Estimated by a model fitted to DFT

According to ML-HSE06, Cd on Si's site next to Zn on Si's site in β-Si3N4 (remark: shallow levels aren't counted) has a transition level above valence band (-1/-2) of 1.39 eV.
At the ML-predicted HSE06 level, a complex of N substituting for S and substitutional Ni on the W sublattice in 2H-WS2 (remark: shallow levels aren't counted) shows a 0/-1 charge-state transition energy above the VBM of 0.26 eV.
At the estimated HSE06 level, a single Br atom replacing O paired with one F atom in an interstitial position at nearest-neighbour distance in monoclinic HfO2 (remark: shallow levels aren't counted) shows a ε(+2/0) above the valence band maximum of 1.42 eV.
At the ML-predicted HSE06 level, a P atom occupying an O site paired with Sc on the Zr site in monoclinic ZrO2 (remark: shallow levels aren't counted) shows a +6/+4 level, VBM-referenced of 1.55 eV.
According to ML-predicted HSE06, a nearest-neighbor pair of a Li_i interstitial and an extra, interstitial Cl atom in rutile TiO2 (remark: shallow levels aren't counted) has a transition level above valence band (+2/+1) of 2.09 eV.
At the ML-predicted HSE06 level, the 1NN complex of one Se atom in place of a host O atom with Al substituting for O in α-Al2O3 [R-3c] (remark: shallow levels aren't counted) shows a ε(+3/+1) above the valence band maximum of 3.64 eV.
According to surrogate HSE06, Mg substituting for Zn next to a Re atom occupying a Zn site in wurtzite ZnO (remark: shallow levels aren't counted) has a location of ε(+3/+2) above the valence band edge of 1.12 eV.
According to surrogate HSE06, a Be interstitial beside Y in place of one Ga atom in zinc-blende GaAs (remark: shallow levels aren't counted) has a E(+2/0) − E_VBM of 1.03 eV.
According to ML-HSE06, a V_Ge vacancy next to interstitial Na in zinc-blende SiGe [F-43m] (an ordered alloy) (remark: shallow levels aren't counted) has an energy of the +1/0 transition above the valence band top of 0.11 eV.
According to surrogate HSE06, N on O's site next to interstitial Cu in β-Ga2O3 (remark: shallow levels aren't counted) has a +1/0 level, VBM-referenced of 2.31 eV.
At the ML-estimated HSE06 level, a H interstitial beside Sc replacing a Si atom in 4H-SiC (remark: shallow levels aren't counted) shows a 0/-2 level relative to the VBM of 2.62 eV.
At the surrogate HSE06 level, Mn at an Al site beside Al substituting for N in wurtzite AlN [P63mc] (remark: shallow levels aren't counted) shows a -1/-2 thermodynamic level (from VBM) of 4.78 eV.
According to ML-HSE06, a complex of P in place of one In atom and a Cl_i interstitial in zinc-blende InP [F-43m] (remark: shallow levels aren't counted) has a +2/+1 level, VBM-referenced of 0.18 eV.
According to ML-HSE06, one H atom in an interstitial position with the Sn-on-Si substitution as its nearest neighbour in orthorhombic Si2N2O (remark: shallow levels aren't counted) has a (-1/-3) level measured from the valence band maximum of 6.07 eV.
At the surrogate HSE06 level, substitutional Pd on the Si site immediately neighbouring one Na atom in an interstitial position in diamond cubic Si [Fd-3m] (remark: shallow levels aren't counted) shows a transition level above valence band (+1/0) of 0.52 eV.
At the surrogate HSE06 level, the first-neighbour pair formed by one Fe atom in an interstitial position and an interstitial Li atom in h-BN [P63/mmc] (remark: shallow levels aren't counted) shows a 0/-1 charge-state transition energy above the VBM of 4.12 eV.
According to ML-HSE06, Ba on Zn's site next to Li on Ga's site in InGaZnO4 [P2/m] (an ordered alloy) (remark: shallow levels aren't counted) has a thermodynamic charge transition level (-1/-2) from the valence band of 1.45 eV.
At the ML-predicted HSE06 level, a nearest-neighbor pair of N at an O site and In in place of one Mg atom in MgO [Fm-3m] (remark: shallow levels aren't counted) shows a thermodynamic charge transition level (+2/+1) from the valence band of 0.36 eV.
According to estimated HSE06, Sc on the In site beside substitutional Mo on the In sublattice in c-In2O3 (remark: shallow levels aren't counted) has a +2/+1 thermodynamic level (from VBM) of 2.39 eV.
At the estimated HSE06 level, an extra, interstitial copper atom beside the nitrogen vacancy in wurtzite GaN [P63mc] (remark: shallow levels aren't counted) shows a location of ε(+3/+2) above the valence band edge of 0.02 eV.
At the ML-estimated HSE06 level, a C_i interstitial beside substitutional carbon on the oxygen sublattice in wurtzite BeO (remark: shallow levels aren't counted) shows a transition level above valence band (-2/-4) of 8.1 eV.
According to ML-estimated HSE06, a complex of Li substituting for Si and a Mg_Si substitution in α-quartz SiO2 [P3221] (remark: shallow levels aren't counted) has a transition level above valence band (-4/-5) of 5.62 eV.
According to estimated HSE06, substitutional As on the C sublattice paired with substitutional Pt on the C sublattice in diamond (remark: shallow levels aren't counted) has a position of the +2/+1 level above the VBM of 0.12 eV.
According to ML-estimated HSE06, a complex of a zinc atom occupying a scandium site and zirconium replacing a scandium atom in cubic Sc2O3 [Ia-3] (remark: shallow levels aren't counted) has a transition level above valence band (0/-2) of 5.26 eV.